Output of a DFT surrogate for known or invented materials

We ran ML-DFT (r2SCAN) on Ni7Zr2 (C2/m, #12) and found that its first (lowest) plasmon energy is 11.6 eV. When Zr12Nb6Ni3Te10Pd (Pmm2) is calculated with ML-DFT (r2SCAN), the first (lowest) plasmon energy is 18.5 eV. We ran ML-DFT (r2SCAN) on ScZr2 (Cmcm) and found that its first (lowest) plasmon energy is 9.3 eV. When AgCu4La2P3 (Cmmm, #65) is calculated with ML-DFT (r2SCAN), the first (lowest) plasmon energy is 14.2 eV. We ran ML-DFT (r2SCAN) on Se2Ni9Ge (P4/mmm, #123) and found that its first (lowest) plasmon energy is 18.6 eV. We ran ML-DFT (r2SCAN) on SnIn2Ba (P21/m, #11) and found that its first (lowest) plasmon energy is 10.5 eV. When Sc2Rh3Hf (P63/mmc) is calculated with ML-DFT (r2SCAN), the first (lowest) plasmon energy is 11.2 eV. We ran ML-DFT (r2SCAN) on AgTa3Mg4 (I4/mmm, #139) and found that its first (lowest) plasmon energy is 15.1 eV. When LaPd2Si5 (Immm) is calculated with ML-DFT (r2SCAN), the first (lowest) plasmon energy is 16.3 eV. When AlNiCoTa (F-43m, #216) is calculated with ML-DFT (r2SCAN), the first (lowest) plasmon energy is 18.6 eV. When SrNiAl (I41md) is calculated with ML-r²SCAN+rVV10, the first (lowest) plasmon energy is 11.2 eV. When Fe3Nb2HfGe6 (P4/nmm, #129) is calculated with ML-DFT (r2SCAN), the first (lowest) plasmon energy is 19.7 eV.